Values estimated by a neural network for possibly hypothetical materials (not calculations).

Compound & Symmetry & Method & Static ε$_r$ \\
\hline
GeCu2SnS4 & P3121 & ML-r²SCAN & 24 \\
RbH & Cmcm & ML-r2SCAN and r2SCAN+rVV10 & 7 \\
Li2SrNb2O7 & Cmcm & ML-r2SCANh & 67 \\
Ca$_3$Ga$_2$N$_4$ & P$\bar{3}$1m & ML-r2SCANh & 16 \\
Ba$_2$O$_8$Ti$_3$ & P4bm & ML-r²SCAN & 24 \\
CdFr$_6$Hg$_2$Sn$_3$Te$_{12}$ & P2$_1$/m & ML-r2SCAN and r2SCAN+rVV10 & 11 \\
SrCu3S4 & Pm-3m & ML-r2SCAN0 & 15 \\
magnesium metastannate (MgSnO$_3$) & R3c & ML-r²SCAN & 11 \\
BiCuO$_2$ & P2$_1$/m & ML-r2SCAN and r2SCAN+rVV10 & 25 \\
Cl$_4$H$_2$Sr & Fdd2 & ML-r²SCAN & 7 \\
NaO$_6$RuSr$_3$ & R$\bar{3}$c & ML-r2SCAN and HSE06 & 14 \\
C$_{13}$H$_{17}$NO$_4$S & P2$_1$ & ML-r2SCAN and r2SCAN+rVV10 & 3.7 \\
ThZr5Ge2O16 & P-42m & ML-r²SCAN & 27 \\
SrTh3Te15P5 & P42/nmc & ML-r²SCAN & 23 \\
MgCd2O3 & Cmc21 & ML-r²SCAN & 9 \\
Rb3Mn2Br7 & I4/mmm & ML-r2SCAN+U+rVV10 and HSE06 & 9 \\
AlHgInSe$_4$ & I$\bar{4}$ & ML-r²SCAN & 12 \\
Cs4Mn2SiPtSe7 & P1 & ML-r2SCAN and r2SCAN+rVV10 & 8 \\
barium tellurite (BaTeO$_3$) & Pnma & ML-r²SCAN & 12 \\
CsErSe₂ & P4mm & ML-r2SCAN and r2SCAN+rVV10 & 11 \\
Co$_3$La$_2$O$_{12}$Si$_3$ & Ia$\bar{3}$d & ML-r2SCAN+U, with HSE06's ε∞ & 22 \\
AlB$_4$Cr$_3$O$_{12}$ & R32 & ML-r2SCAN+U and HSE06 & 8 \\
Mg2FeCoS2O2 & R3c & ML-r2SCAN and HSE06 & 12 \\
Br$_3$FIr$_4$Se$_4$ & P3m1 & ML-r2SCAN and r2SCAN+rVV10 & 11 \\
F$_2$Tl & C2/c & ML-r²SCAN & 14 \\
Ba$_2$NPZn & P2$_1$/m & ML-r2SCAN and r2SCAN+rVV10 & 22 \\
lithium metatitanate (Li$_2$TiO$_3$) & Cmc2$_1$ & ML-r²SCAN & 8 \\
HfO$_{10}$TiTm$_4$ & I422 & ML-r2SCAN0 & 14 \\
MnAs2S4 & Pnma & ML-r2SCAN and PBEsol+U & 17 \\
F$_2$KNbO$_2$ & Pc & ML-r²SCAN & 21 \\
CoMg$_{19}$O$_{20}$ & P4/mmm & ML-r2SCAN+U and HSE06 & 10 \\
Ca$_2$Ge$_3$O$_{16}$SnSr$_6$ & P2$_1$/c & ML-r²SCAN & 15 \\